Rough figures, taken from calculations and perturbed at random

* baddeleyite-type HfO2, one Ca atom in place of a host Hf atom next to the H_i defect: approximate HSE06 charge-conserving binding energy for Ca_Hf(-2) + H_i(+1) → Ca_Hf–H_i(-1) 1.29 eV